Properties predicted by machine learning.

Na<sub>2</sub>Ca<sub>2</sub>O<sub>3</sub> (space group P2<sub>1</sub>/c), (100)-oriented surface / ML-r2SCAN meta-GGA / ionization potential 3.3 eV